Machine-learning estimates for materials that may not exist (not simulated directly).

With ML-r2SCAN+U+rVV10, we obtain for F4 In1 K1 Mn1 in P2₁/m a hole mass of 2.03 m_e.